Surrogate-model predictions

monoclinic HfO2, Cu_i-H_i pair
functional: ML-predicted HSE06
remark: shallow levels aren't counted
0/-2 level, VBM-referenced: 5.2 eV